Surrogate-model predictions

| Crystal | Case | Theory | Result |
|---|---|---|---|
| SiC | vacancy-assisted Li on C sites (with V_C), q = -2, 3C | surrogate HSE06 | migration enthalpy 4.55 eV |
| tetragonal ZrO2 | interstitially diffusing Sb in charge state +5 | ML-estimated r2SCAN | migration barrier 2.91 eV |